Estimated by a model fitted to DFT

{"formula": "antifluorite Mg₂Si(111) covered by orthorhombic YSi(010)", "xc": "ML-r2SCAN+rVV10", "remark": "this method failed a lab check: work of separation", "work of separation [J/m2]": 1.47}